{"compound": "ReIr2", "space_group": "Cmcm, no. 63", "system": "(041) facet", "method": "ML-r²SCAN", "H adsorption energy (r2SCAN) [eV]": -0.7}
{"compound": "Sc5Th3N8", "space_group": "R-3m, no. 166", "system": "neutral thorium vacancy defect, Th-rich", "method": "ML-r²SCAN", "E_f [eV]": 1.9}
{"compound": "Fe2W2O9", "space_group": "C2/c, no. 15", "method": "ML-r2SCAN+U", "compression modulus [GPa]": 103}
{"compound": "Al10Hf2O19", "space_group": "Pm, no. 6", "method": "ML-r2SCAN, quasi-harmonic to first order", "α_V/3 at room temperature (r2SCAN) [ppm/K]": 3}
{"compound": "N10H8O3", "space_group": "Cmcm, no. 63", "method": "ML-r2SCAN+rVV10", "electron effective mass m* [m₀]": 7}
{"compound": "BaYIO6", "space_group": "P-1, no. 2", "method": "ML-HSE06", "electronic contribution to the dielectric constant": 3.1}
{"compound": "non-crystalline Sb–Te–Se (33 at.% Sb, 46 at.% Te and 21 at.% Se)", "method": "ML-r2SCAN+rVV10", "remark": "a learned potential made the glass", "formation energy [eV per atom]": 0.0}
{"compound": "Ti3Ga on AlSb(001)", "method": "ML-r²SCAN", "interfacial energy [J/m2]": 0.7}
{"compound": "NaPu(CO3)2", "space_group": "Pmc21, no. 26", "method": "ML-r²SCAN", "estimated energy gap [eV]": 1.0}
{"compound": "Ca5Ho8Zn4O21", "space_group": "I4/m, no. 87", "method": "ML-r²SCAN", "shear modulus G [GPa]": 63}
{"compound": "interface between Sn(100) and MgTiO3(10−14)", "method": "ML-r2SCAN+rVV10 with HSE06 band edges", "n-type SBH [eV]": 1.0}
{"compound": "Cmc21 MoP2(111) on Pnma NiGe(001)", "method": "ML-r2SCAN+rVV10", "remark": "this method failed a lab check", "work of separation [J/m2]": 2.2}
{"compound": "Ca3TeO4Br2", "space_group": "Amm2", "method": "ML-r2SCAN and HSE06", "static dielectric constant": 11}
{"compound": "ScSb/AlGaAs2(001) contact", "method": "ML-r2SCAN with HSE06 band edges", "remark": "this method failed a lab check", "n-type SBH [eV]": 0.9}
{"compound": "Cd3BrF5", "space_group": "P21/c, no. 14", "method": "ML-r²SCAN", "effective hole mass [m₀]": 3.1}
{"compound": "Cd2SiP3", "space_group": "C2/m, no. 12", "method": "ML-HSE06", "electronic contribution to the dielectric constant": 10}
{"compound": "cubic NaCl(100) on orthorhombic Y3TaO7(100)", "method": "ML-r2SCAN+rVV10 with HSE06 band edges", "valence band offset of NaCl with respect to Y3TaO7 [eV]": -1.2}
{"compound": "Bi4V2O11", "space_group": "P-1", "system": "Mn on V's site", "method": "ML-DD-RSH-CAM", "remark": "further charges may be stable", "(+/0) CTL above the VBM [eV]": 0.5}
{"compound": "1L Bi2Te3 contacted by Ag(100)", "method": "ML-r2SCAN+rVV10", "work per unit area to rigidly separate the interface [J/m2]": 0.8}
{"compound": "interface between Pb(001) and YTaO4(010)", "method": "ML-r2SCAN+rVV10", "remark": "this method failed a lab check", "work of separation [J/m2]": 0.3}
{"compound": "Co on 4H-SiC(0001)", "method": "ML-r²SCAN", "interfacial energy [J/m2]": 2.5}
{"compound": "BL CuBr2", "method": "ML-r2SCAN+rVV10", "remark": "this method failed a lab check", "work of separation [J/m2]": 0.22}
{"compound": "hexagonal MnBi(10-10)/hexagonal YSF(0001) contact", "method": "ML-r2SCAN+rVV10 with HSE06 band edges", "remark": "this method failed a lab check", "n-type SBH [eV]": 0.7}
{"compound": "interface between Au(111) and RhSi(001)", "method": "ML-r2SCAN+rVV10", "remark": "this method failed a lab check", "work of separation [J/m2]": 2.3}